| crystal | symmetry | method | incompressibility [GPa] |
|---|---|---|---|
| MnVAgSO3 | Pnma | ML-r2SCAN+U+rVV10 | 82 |
| La₂Be₂AlPt₃Rh₂ | R3̄m | ML-r2SCAN | 138 |
| Hf2Al16Zn13HgPd3 | P4/mmm | ML-r2SCAN | 107 |
| Ti₂CrPt | P4/mmm | ML-r2SCAN | 173 |
| Na₉Ir₈O₂₄ | R3̄ | ML-r2SCAN+rVV10 | 86 |
| Sc₆CSe₂ | C2/m | ML-r2SCAN | 78 |
| ordered SrSe₀.₇₅S₀.₂₅ | Pm3̄m | ML-r2SCAN+rVV10 | 48.2 |
| La₂YTi₅Ni₄W | Pmm2 | ML-r2SCAN | 97 |
| Er6Ni5Si5Cl | P-6m2 | ML-r2SCAN | 102 |
| Sc₅Co₂Pd | I4/mcm | ML-r2SCAN | 83 |
| Ca₄AsBr₅ | Cmmm | ML-r2SCAN+rVV10 | 28.2 |
| Ti₄C₂Se | Pa3̄ | ML-r2SCAN | 175 |
| Hf₄RuZn₃ | P4/mmm | ML-r2SCAN | 142 |
| Zr₃Nb₃CoSe₂ | P6̄2m | ML-PBEsol | 161 |
| Ra₃Y₃Nb₂₂Fe₈O₄₂ | P4/mmm | ML-r2SCAN+U | 196 |
| K₂TlSb | Fm3̄m | ML-r2SCAN+rVV10 | 20.3 |